Surrogate-model predictions for known or invented materials (not calculations):

Q: What does ML-r2SCAN+rVV10 give for cubic VH2 (111) covered by hexagonal NbN (10-10), fit 2 (remark: this method failed a lab check)?
A: The work of interfacial separation is 2.1 J m⁻².

Q: What does ML-r2SCAN+U give for Ca2MnSnCl8 (space group P2/m)?
A: The formation energy per atom is -2.0 eV atom⁻¹.

Task: estimate the ML-r²SCAN result for the (11-26) face of Mg3Ni4Co (space group R-3m).
Answer: workfunction 3.9 eV

Task: estimate the ML-r2SCAN with hybrid band edges result for the a-P2Si2O9/single-layer MoS2 interface (remark: a learned potential made the glass; this method failed a lab check).
Answer: electron injection barrier 2.9 eV

Task: estimate the ML-r²SCAN result for Ca27Cu2Ag6Bi3 (space group C2/m).
Answer: estimated band gap Eg 0.0 eV

Task: estimate the ML-r²SCAN result for N0.34H0.24Co0.24Si0.18 glass (2.621 g/cm3) (remark: a learned potential made the glass).
Answer: DC dielectric constant 10

Task: estimate the ML-r²SCAN result for Ba6Bi3S3N2 (space group Cmcm).
Answer: plasma frequency ωp 1.9 eV

Task: estimate the ML-r2SCAN with HSE06 band edges result for a missing O atom (VO) in MgTi2O2(PO4)2 (space group P21/c) (in the growth limit that most favours this defect) (remark: further charges may be stable).
Answer: formation energy with the Fermi level at midgap -0.6 eV